# A fitted model's guesses for materials that may not exist (not calculations)

Formula & Symmetry & System & Theory & Remark & Result \\
\hline
amorphous Ge26Se65Te9 & - & - & ML-r2SCAN+rVV10 & a learned potential made the glass & E_form -0.1 eV per atom \\
CaGdCrO4 & I4mm & - & ML-DFT-HSE06 & - & estimated band-gap energy 4.1 eV \\
HfTi2C3 & Cmmm & - & ML-DFT-r2SCAN & - & bulk resistivity at room temperature 14 μΩ-cm \\
LiMoPO4 & C2/c & - & ML-DFT-HSE06 & - & ε_inf 3.7 \\
InxGa1−xP (x = 0.5)–HgxZn1−xSe (x = 0.0625) heterointerface, pseudomorphic on GaAs(001) & - & - & ML-HSE06 + SOC & this method failed a lab check & conduction band lineup (Hg0.0625Zn0.9375Se measured from In0.5Ga0.5P) -0.2 eV \\
La2CoIr3P4 & P-4m2 & (001) surface & ML-DFT-r2SCAN & - & surface energy 1.4 J/m² \\
AlSiOxNy glass (Al:Si = 58:42, O:N = 86:14) & - & - & ML-DFT-HSE06 & a learned potential made the glass & estimated energy gap including band tails 4.7 eV \\
trigonal Pd3P2S8(0001)/cubic Ar(100) interface & - & - & ML-r2SCAN+rVV10 & this method failed a lab check & ideal work of separation 0.1 J/m² \\
Rb2MgNp2Cd2PbO12 & P-1 & - & ML-DFT-r2SCAN & - & estimated band-gap energy 1.4 eV \\
Zr0.94Ti0.06O2 glass & - & - & ML-r2SCAN with HSE06's shift & a learned potential made the glass; this method failed a lab check & estimated optical band gap (Tauc) 4.7 eV \\
ClCrF6 & R-3 & - & ML-r2SCAN+U & - & B_0 20 GPa \\
Y2Cd5Ga & Cmcm & (130) face & ML-DFT-r2SCAN & - & workfunction 3.9 eV \\
Sr7Ce2Al6S20 & Immm & - & ML-r2SCAN+rVV10 & - & effective mass of electrons 40 mₑ \\
CrTeS & P213 & - & ML-DFT-HSE06 & - & estimated band-gap energy 0.1 eV \\
TaSiLaOxNy glass (Ta:Si:La = 53:43:4, O:N = 91:9) & - & - & ML-DFT-r2SCAN & a learned potential made the glass & E_form -2.8 eV per atom \\
cubic Laves phase YPt2(110)/tetragonal HgCdTe2(100) [zincblende (110)] interface & - & - & ML-r2SCAN+rVV10 & this method failed a lab check & ideal work of separation 1.7 J/m² \\